1. ScZr2Ga2 (space group No. 127): ML-DFT (r2SCAN) estimated band-gap energy 0.00 eV
2. Te4MoWS4 (space group P-1): ML-DFT (r2SCAN) estimated band-gap energy 0.36 eV
3. Co2Ni3In (space group No. 99): ML-DFT (r2SCAN) estimated band-gap energy 0.00 eV
4. Sr5O3 (space group No. 147): ML-TASK estimated band-gap energy 0.00 eV
5. Th5Sn3 (space group Pmmm): ML-DFT (r2SCAN) estimated band-gap energy 0.00 eV
6. Mg2UO2(PO4)2 (space group No. 12): ML-r2SCAN+U estimated band-gap energy 2.57 eV
7. Sr2Cu5Rh5 (space group No. 65): ML-DFT (r2SCAN) estimated band-gap energy 0.00 eV
8. V2SiS5 (space group No. 1): ML-r2SCAN+rVV10 estimated band-gap energy 0.29 eV